Values estimated by a neural network for possibly hypothetical materials (not calculations):

According to ML-r2SCAN, the (0001) face of Mn3Fe2Ge3 (manganese iron germanide) (space group #193) has a γ_surf of 1.23 J m-2.

According to ML-r²SCAN+rVV10, Fd-3m Si (111) covered by Cmcm Al2TiO5 (010) (remark: this method failed a lab check) has a W_sep of 1.50 J m-2.

At the ML-r²SCAN+rVV10 level, ILaN2Th (space group #11) shows a K0 of 50.9 GPa.

According to ML-r2SCAN, K3PaPu2S6 (potassium protactinium plutonium sulfide) (space group #12) has a bare plasma frequency ωpl of 0.47 eV.

According to ML-r²SCAN+rVV10, amorphous Si58H42 at 2.102 g/cm³ (remark: a learned potential made the glass) has a formation energy of 0.21 eV atom⁻¹.

According to ML-r²SCAN+rVV10, glassy La0.74Al0.13Zr0.13O0.97N0.4 (remark: a learned potential made the glass) has a ρ of 5.84 g cm⁻³.

According to ML-HSE06, glassy Al2O3–TiO2–SiO2 (61.3 mol% Al2O3, 21 mol% TiO2, 17.7 mol% SiO2) (remark: a learned potential made the glass) has a predicted electronic gap counting tail states of 4.50 eV.

At the ML-r²SCAN+rVV10 with HSE06 band edges level, the Td-WTe2/single-layer MoS2 contact (remark: this method failed a lab check) shows a Schottky barrier Φn of 0.52 eV.

At the ML-r²SCAN with HSE06 band edges level, the point defect K(Ba) in fresnoite (Ba2O8Si2Ti) (remark: further charges may be stable) shows a (−1/0) defect level above the top of the valence band of 1.52 eV.

According to ML-r2SCAN, the point defect V(Se)⁰ in ordered Ba1.8Sr1.2SnTe3Se (space group #2) (Se-rich) has a formation energy E_f of 4.02 eV.

According to ML-r2SCAN, Ta3Tl deposited on amorphous SiO2 (remark: a learned potential made the glass) has a W_sep (unrelaxed) of 0.65 J m-2.

At the ML-RPBE level, the (100) face of CdCr2S4 (cadmium chromium sulfide) (space group #227) shows a DFT (RPBE) adsorption energy for H* of 0.27 eV.